compound  space group  functional  result
copper dialuminide (110)/Sr2Nb5O9(001) interface, lattice match 2  -  ML-r2SCAN+rVV10  contact potential 1.64 eV
rhombohedral Be3 Ca1 Mn1 S6  No. 167  ML-r2SCAN+U  magnon bandwidth 11.2 meV